Estimated by a model fitted to DFT

compound	case	method	pair binding energy at total charge +1 [eV]
monoclinic HfO2	iodine on the oxygen site next to an oxygen interstitial	ML-HSE06	1.28